Estimates for ideal, clean interfaces

| crystal | functional | remark | work of separation [J/m^2] |
|---|---|---|---|
| hexagonal ScB2 (0001) covered by orthorhombic PtSi (101) | ML-r2SCAN+rVV10 | - | 3.92 |
| PbFCl-type BaHBr (001) covered by orthorhombic GeS (100) | ML-r2SCAN+rVV10 | - | 0.25 |
| rhombohedral ScAlCO (10-11) covered by orthorhombic Hf3AlN (021) | ML-r2SCAN+rVV10 | this method failed a lab check: work of separation | 2.85 |
| P6/mmm HfB2(0001) on F-43m BeTe(111)A | ML-r2SCAN+rVV10 | this method failed a lab check: work of separation | 2.55 |
| orthorhombic Ta5B6 (010) covered by tetragonal Ti2N (210) | ML-r2SCAN+rVV10 | - | 4.8 |
| cubic HfN (100) covered by rhombohedral PdCoO2 (01-15) | ML-r2SCAN+rVV10 | - | 3.15 |
| hexagonal Zr (10-11) covered by α-Ti3SiC2 (10-12) | ML-r2SCAN+rVV10 | - | 3.96 |
| cubic SrF2 (110) covered by hexagonal NdGa2 (10-11) | ML-r2SCAN+rVV10 | this method failed a lab check: work of separation | 0.8 |